Estimates from a network trained on simulations for materials that may not exist (not simulated directly):

We ran ML-r2SCAN+rVV10 with HSE06 band edges on monolayer h-BN on ZrSiS (remark: this method failed a lab check) and found that its n-type Schottky barrier height is 3.70 eV.

We ran ML-r2SCAN+rVV10 with HSE06 band edges on an Ir(100) contact to single-layer PtS2 (remark: this method failed a lab check) and found that its n-type Schottky barrier height is 1.27 eV.

We ran ML-r2SCAN+rVV10 with HSE06 band edges on an Ir(100) contact to single-layer GaS (remark: this method failed a lab check) and found that its n-type Schottky barrier height is 1.04 eV.

When a Cu(111) contact to single-layer GeSe is calculated with ML-r2SCAN+rVV10 with HSE06 band edges (remark: this method failed a lab check), the n-type Schottky barrier height is 0.93 eV.

We ran ML-r2SCAN+rVV10 with HSE06 band edges on a Cu(100) contact to single-layer antimonene (remark: this method failed a lab check) and found that its n-type Schottky barrier height is 0.74 eV.

We ran ML-r2SCAN+rVV10 with HSE06 band edges on monolayer PbI2 on W(110) (remark: this method failed a lab check) and found that its n-type Schottky barrier height is 1.06 eV.

We ran ML-r2SCAN+rVV10 with HSE06 band edges on an Os(0001) contact to single-layer PdSe2 (remark: this method failed a lab check) and found that its n-type Schottky barrier height is 1.10 eV.

When a NbS2 contact to single-layer h-BN is calculated with ML-r2SCAN+rVV10 with HSE06 band edges (remark: this method failed a lab check), the n-type Schottky barrier height is 3.93 eV.

When a Bi(0001) contact to single-layer MoTe2 is calculated with ML-r2SCAN+rVV10 with HSE06 band edges (remark: this method failed a lab check), the n-type Schottky barrier height is 0.30 eV.

We ran ML-r2SCAN+rVV10 with HSE06 band edges on an IrTe2 contact to single-layer Sb2Te3 (remark: this method failed a lab check) and found that its n-type Schottky barrier height is 0.23 eV.

We ran ML-r2SCAN+rVV10 with HSE06 band edges on a PdTe2 contact to single-layer Bi2Te3 (remark: this method failed a lab check) and found that its n-type Schottky barrier height is -0.37 eV.

We ran ML-r2SCAN+rVV10 with HSE06 band edges on a RhTe2 contact to single-layer ZrNCl (remark: this method failed a lab check) and found that its n-type Schottky barrier height is 0.50 eV.

When a Tl(10-10) contact to single-layer WS2 is calculated with ML-r2SCAN+rVV10 with HSE06 band edges (remark: this method failed a lab check), the n-type Schottky barrier height is 0.32 eV.

When monolayer PtSe2 on TiN(110) is calculated with ML-r2SCAN+rVV10 with HSE06 band edges (remark: this method failed a lab check), the n-type Schottky barrier height is 0.80 eV.

When a Ti(10-11) contact to single-layer ZrSe2 is calculated with ML-r2SCAN+rVV10 with HSE06 band edges (remark: this method failed a lab check), the n-type Schottky barrier height is 0.41 eV.

We ran ML-r2SCAN+rVV10 with HSE06 band edges on a Cu(110) contact to single-layer WSe2 (remark: this method failed a lab check) and found that its n-type Schottky barrier height is 0.63 eV.